Estimates, from a fitted model

Table. ML-estimated band gap [electron-volts].
Cs2.95K0.05Bi2Cl9 3.17
CuC2N4H8Br2 2.89
Mg0.95Cu0.05O 4.02
Al2Cu3Si6O18 3.86
TlIn0.21Al0.79Te2 1.18
Sn0.85Ge0.15Se 0.86
Ba3Gd1.85Sm0.15P4S16 3.42
Ag0.35Na0.65AsSe2 1.69